Values estimated by a neural network for materials that may not exist (not first-principles results).

[ML-r²SCAN] CaPtY2 (Cmcm): plasma frequency = 2.37 eV
[ML-r²SCAN] Li3Pd2Tl4 (P-3m1): plasma frequency = 5.74 eV
[ML-r2SCAN, from the Fermi surface] TaTiB (P-6m2): average plasma frequency = 3.21 eV
[ML-r²SCAN] La4Pd4Sr (R3m): plasma frequency = 2.65 eV